C14H8N2S2 (P21/c)
functional: ML-r²SCAN+rVV10
formation energy: 0.1 eV/atom

In6TeO12 (R-3)
functional: ML-r²SCAN
remark: without LO-TO splitting
highest zone-center phonon: 742 cm-1

Al0.8Y0.2O1.5/monolayer MoTe2 interface
functional: ML-r²SCAN with hybrid band edges
remark: a learned potential made the glass; this method failed a lab check
electron barrier: 1.8 eV

Bi2O2Te (I4/mmm), Bi migration by the vacancy mechanism, charge: 3, path: the easiest
functional: ML-r²SCAN on a learned potential's paths
migration barrier: 2.3 eV

amorphous Si41Mn38Zn21 oxide
functional: ML-r²SCAN+rVV10
remark: a learned potential made the glass
Young's modulus: 58 GPa

InNbP2O8 (C2/m)
functional: ML-r²SCAN and HSE06
static dielectric constant: 19

Al4RhLa2Si2 (I4/mmm)
functional: ML-r²SCAN
formation energy: -0.8 eV/atom

melt-quenched amorphous B29.4Ti8.8O61.8
functional: ML-r²SCAN+rVV10
remark: a learned potential made the glass
Young's modulus: 44 GPa

interface of Al0.1875In0.8125P with InAs grown on GaAs(001)
functional: ML-HSE06 + SOC
remark: this method failed a lab check
electron barrier from the first layer into the second: -0.7 eV

Zr5Al3C (0001) on K2SnCl6 (111)
functional: ML-r²SCAN+rVV10
remark: this method failed a lab check
work of separation: 2.1 J/m²

Sc3Be on amorphous ZrO2
functional: ML-r²SCAN
remark: a learned potential made the glass; this method failed a lab check
effective work function: 3.6 eV

YS2 (Pnma)
functional: ML-r²SCAN
hole mass: 0.6 m_e